Au3NbTe4 (space group P-43m), Cl on Te's site
functional: ML-r²SCAN+rVV10 with HSE06 band edges
remark: further charges may be stable
transition level above valence band (+1/0): 0.87 eV

film of HfIr<sub>3</sub> on 4H-SiC (0001)
functional: ML-r²SCAN with HSE06 band edges
remark: this method failed a lab check
electron barrier: 1.42 eV

film of V<sub>3</sub>Ge on Si (001), with segregated Ag
functional: ML-r²SCAN with HSE06 band edges
remark: this method failed a lab check
electron barrier: 0.46 eV

Ba9 F53 Nb7 (space group P1, no. 1)
functional: ML-HSE06
predicted band gap: 6.15 eV

Pt (111) (Fm-3m)/CdS (110) (F-43m) interface
functional: ML-r²SCAN+rVV10
remark: this method failed a lab check
work of separation: 1.66 J/m²

Ag4 Ca2 Mg3 S7 (space group P-1, no. 2), sulfur on the magnesium site
functional: ML-HSE06
remark: further charges may be stable
transition level above valence band (0/-1): 1.06 eV

Li<sub>3</sub>PO<sub>4</sub> (100) (Pnma)/BaS (100) (Fm-3m) interface
functional: ML-r²SCAN+rVV10 with HSE06 band edges
valence offset (film less substrate): -2.53 eV

amorphous Ta<sub>2</sub>O<sub>5</sub>-TiO<sub>2</sub>-PbO (molar ratio 27.4:53.5:19.1)
functional: ML-r²SCAN with HSE06's shift
remark: a learned potential made the glass; this method failed a lab check
predicted Tauc gap: 4.06 eV

(110) Cd1 Ga1 O4 Y1 surface (space group I4mm, no. 107)
functional: ML-r²SCAN+rVV10
ionization energy: 6.20 eV

amorphous ZrO<sub>2</sub>-La<sub>2</sub>O<sub>3</sub>-SiO<sub>2</sub> (molar ratio 52.1:21.2:26.7)
functional: ML-r²SCAN+rVV10
remark: a learned potential made the glass
formation energy: -3.58 eV/atom

Cr1 O4 Sr1 (space group I-4, no. 82)
functional: ML-r2SCAN
mean electron effective mass: 4.3 m_e

(100) H2 Li1 O4 Zr1 surface (space group C2/c, no. 15)
functional: ML-r²SCAN+rVV10
surface energy: 0.46 J/m2

Rh (space group Fm-3m, no. 225), dilute-limit Co incorporation
functional: ML-r2SCAN
heat of solution from its element: 0.16 eV

film of Cu (001) on scheelite-structured HfGeO<sub>4</sub> (112)
functional: ML-r²SCAN+rVV10 with HSE06 band edges
electron barrier: 2.85 eV

amorphous Al<sub>2</sub>O<sub>3</sub>-P<sub>2</sub>O<sub>5</sub> (molar ratio 81:19)
functional: ML-r²SCAN with HSE06's shift
remark: a learned potential made the glass; this method failed a lab check
predicted Tauc gap: 6.14 eV

Ta2B (space group I4/mcm), (211) surface
functional: ML-RPBE
work function: 4.39 eV

Ce3 Hf1 O8 (space group P-1, no. 2), 300 K
functional: ML-r2SCAN
isotopically pure lattice thermal conductivity: 4.3 W/(m K)

amorphous Dy<sub>2</sub>Si<sub>2</sub>O<sub>7</sub> in contact with 4H-SiC
functional: ML-r²SCAN with hybrid band edges
remark: a learned potential made the glass; this method failed a lab check; 4f levels left out
electron barrier: 1.58 eV

Ba1 La1 Li3 Nb2 O7 (space group Cmmm, no. 65)
functional: ML-r2SCAN
formation energy: -2.74 eV/atom

K2 Pd9 Pt6 Te30 (space group P6<sub>3</sub>/mmc, no. 194)
functional: ML-r2SCAN
formation energy: -0.41 eV/atom

P-6m2 MoP(10-11) on Pbcm CaNb2O4(100)
functional: ML-r²SCAN+rVV10 with HSE06 band edges
remark: this method failed a lab check
electron barrier: 1.70 eV

Ge3 Mn8 (space group P-4m2, no. 115)
functional: ML-PBEsol
bulk modulus: 203 GPa

amorphous SiO<sub>2</sub>/HfO<sub>2</sub> stack with an oxide layer whose cations are 75% molybdenum and 25% cesium
functional: ML-r2SCAN
remark: a learned potential made the glass; this method failed a lab check; the HfO2 is largely crystalline
threshold shift: -0.918 V

amorphous Cu53Hf27Ti20 oxide
functional: ML-r²SCAN+rVV10
remark: a learned potential made the glass
density: 6.75 g/cm³